Estimated by a model fitted to DFT

crystal	theory	remark	ideal work of separation [J m⁻²]
Pnma NiSi(001) on I4/mcm Zr2Si(211)	estimated r2SCAN+rVV10	-	3.44
cubic CoSi$_2$(111) on top of orthorhombic Ni$_2$Si(001)	estimated r2SCAN+rVV10	-	3.18
face-centered cubic Au(110) on top of antifluorite K$_2$Te(110)	estimated r2SCAN+rVV10	this method failed a lab check: work of separation	1.04
rhombohedral Bi(01$\bar{1}$2) on top of CsCl-type ErMg(100)	estimated r2SCAN+rVV10	-	2.08
cubic Cu$_3$Au(100) on top of tetragonal BaZrN$_2$(001)	estimated r2SCAN+rVV10	this method failed a lab check: work of separation	1.06
B1 ErAs(100) on top of cubic BaZrO$_3$(100)	estimated r2SCAN+rVV10	this method failed a lab check: work of separation	1.58
Fm-3m YH2(111) on P-62m CaAgAs(0001)	estimated r2SCAN+rVV10	this method failed a lab check: work of separation	0.68
body-centered cubic Li(110) on top of tetragonal CuInS$_2$(101)	estimated r2SCAN+rVV10	this method failed a lab check: work of separation	1.94
tetragonal MnPd(001) on top of cubic LaH$_2$(111)	estimated r2SCAN+rVV10	-	2.16
tetragonal CdSnAs$_2$(110) on top of cubic CaO(100)	estimated r2SCAN+rVV10	-	0.44
MgCu2-type YNi$_2$(111) on top of tetragonal WSi$_2$(101)	estimated r2SCAN+rVV10	-	3.73
bct In(101) on top of tetragonal GeO$_2$(100)	estimated r2SCAN+rVV10	this method failed a lab check: work of separation	0.47
orthorhombic Ir$_2$Si(001) on top of orthorhombic CrB(111)	estimated r2SCAN+rVV10	-	3.78
cubic YMg(110) on top of B1 KF(100)	estimated r2SCAN+rVV10	this method failed a lab check: work of separation	0.49
cubic ZrN(100) on top of D019 Ti$_3$Al(10$\bar{1}$0)	estimated r2SCAN+rVV10	-	2.75
trigonal BaZnO$_2$(01$\bar{1}$2) on top of cubic ScNiSb(100)	estimated r2SCAN+rVV10	-	1.79
tetragonal Sr$_2$Nb$_5$O$_9$(001) on top of MgCu2-type ScNi$_2$(111)	estimated r2SCAN+rVV10	-	2.82
Fm-3m GdSb(100) on P-3m1 La2O2S(01-11)	estimated r2SCAN+rVV10	this method failed a lab check: work of separation	0.96
Ti-terminated CaTiO$_3$(010) (orthorhombic perovskite type)/Fe(110) interface	estimated r2SCAN+rVV10	this method failed a lab check: a work of adhesion's change between two substrates	2.02
cubic PtSn$_2$(110) on top of hexagonal Ru(0001)	estimated r2SCAN+rVV10	-	3.03
TiAl3-type NbGa$_3$(001) on top of face-centered cubic Au(100)	estimated r2SCAN+rVV10	-	2.76
P63/mmc Sr(0001) on C2/m TaAs2(20-1)	estimated r2SCAN+rVV10	-	2.25
orthorhombic Ba$_3$P$_4$(010) on top of hexagonal K$_3$Sb(10$\bar{1}$1)	estimated r2SCAN+rVV10	-	0.56
hexagonal Zr$_5$Al$_3$C(0001) on top of trigonal Ge$_2$As$_2$Te$_5$(0001)	estimated r2SCAN+rVV10	this method failed a lab check: work of separation	2.37
Fm-3m PbF2(110) on I41/amd TiO2(101)	estimated r2SCAN+rVV10	-	0.73
Pm-3m ScPt(110) on P42/mnm TiO2(100)	estimated r2SCAN+rVV10	this method failed a lab check: work of separation	1.49
hexagonal NbB$_2$(0001) on top of hcp Er(0001)	estimated r2SCAN+rVV10	-	4.67
β-DyH$_2$(110) on top of cubic Ca(111)	estimated r2SCAN+rVV10	-	1.04
Im-3m W(110) on I4122 CdAs2(100)	estimated r2SCAN+rVV10	this method failed a lab check: work of separation	2.08
orthorhombic SrHfO$_3$(001) on top of half-Heusler LiAlSi(110)	estimated r2SCAN+rVV10	-	1.88
tetragonal VNi$_3$(001) on top of trigonal Sc$_2$C(10$\bar{1}$0)	estimated r2SCAN+rVV10	-	3.07
Pm-3m TiRu(110) on P63/mmc C(0001)	estimated r2SCAN+rVV10	-	1.18